Estimates, from a fitted model

For each compound: ML-estimated thermal conductivity [W/(cm K)]; ML-estimated formation enthalpy [eV/atom]; ML-estimated highest phonon frequency [cm⁻¹]; ML-estimated Debye temperature Θ_D [K]; ML-estimated volume per atom [Å³ per atom]
cobalt manganese tin antimonide Co2MnSn0.44Sb0.56: 0.357 -0.18 271 368 13.58
Ba8Hf6SnSe22: 0.0059 -1.81 261 211 28.3
tin lead fluoride Sn3Pb2F10: 0.0093 -2.33 440 168 17.06
BaDy2Te4PdS2: 0.0337 -1.45 288 195 27.7
cubic Ag12As4O13 (I-43m): 0.0067 -0.75 726 175 14.63
aluminum zinc gallium sulfide Al4Zn3Ga6S18: 0.0224 -1.13 480 333 21.0
Si3NiAg4: 0.335 -0.01 355 290 15.47
calcium cesium bromide Ca2CsBr5: 0.0073 -2.30 219 144 37.1